Estimated by a model fitted to DFT

{"formula": "tetragonal TaAs(103) covered by orthorhombic CaTi2O4(021)", "xc": "estimated r²SCAN+rVV10", "W_sep [J/m²]": 2.45}
{"formula": "trirutile ZnSb2O6(101) covered by hexagonal SrPd5(0001)", "xc": "estimated r²SCAN+rVV10", "remark": "this method failed a lab check: work of separation", "W_sep [J/m²]": 1.74}
{"formula": "KTaO3(110)/Al(111) interface", "xc": "estimated r²SCAN+rVV10", "remark": "this method failed a lab check: a work of adhesion's change between two substrates", "W_sep [J/m²]": 1.06}
{"formula": "cubic Ir(100) covered by NaCl-type GdSb(100)", "xc": "estimated r²SCAN+rVV10", "W_sep [J/m²]": 3.4}
{"formula": "hcp Er(0001) covered by face-centered cubic Al(100)", "xc": "estimated r²SCAN+rVV10", "W_sep [J/m²]": 2.73}
{"formula": "trigonal MgAl2C2(10-11) covered by CuAu-type NbIr(110)", "xc": "estimated r²SCAN+rVV10", "remark": "this method failed a lab check: work of separation", "W_sep [J/m²]": 2.79}
{"formula": "GdFeO3-type SrRuO3(010) covered by hexagonal MnSb(10-10)", "xc": "estimated r²SCAN+rVV10", "W_sep [J/m²]": 2.2}
{"formula": "B3 AlSb(110) covered by cubic AuZn(110)", "xc": "estimated r²SCAN+rVV10", "remark": "this method failed a lab check: work of separation", "W_sep [J/m²]": 1.25}
{"formula": "monoclinic Sr2B2O5(001) covered by hexagonal Zr5Si3(10-10)", "xc": "estimated r²SCAN+rVV10", "remark": "this method failed a lab check: work of separation", "W_sep [J/m²]": 1.63}
{"formula": "hexagonal CdSe(11-20) covered by C49 ZrSi2(010)", "xc": "estimated r²SCAN+rVV10", "remark": "this method failed a lab check: work of separation", "W_sep [J/m²]": 1.59}
{"formula": "Fm-3m Ag(111) on Pm-3m Fe4N(100)", "xc": "estimated r²SCAN+rVV10", "W_sep [J/m²]": 2.89}
{"formula": "hexagonal HfB2(10-11) covered by body-centered cubic K(110)", "xc": "estimated r²SCAN+rVV10", "W_sep [J/m²]": 1.03}
{"formula": "cubic pyrochlore Ca2Ta2O7(110) covered by monoclinic HfS3(001)", "xc": "estimated r²SCAN+rVV10", "W_sep [J/m²]": 0.3}
{"formula": "P-Ti3AlC(111) covered by orthorhombic Ag3Sn(100)", "xc": "estimated r²SCAN+rVV10", "W_sep [J/m²]": 2.9}
{"formula": "cubic ZnTe(110) covered by hexagonal Ru(0001)", "xc": "estimated r²SCAN+rVV10", "remark": "this method failed a lab check: work of separation", "W_sep [J/m²]": 1.93}
{"formula": "Fm-3m Ca(110) on Immm LiC(011)", "xc": "estimated r²SCAN+rVV10", "remark": "this method failed a lab check: work of separation", "W_sep [J/m²]": 0.85}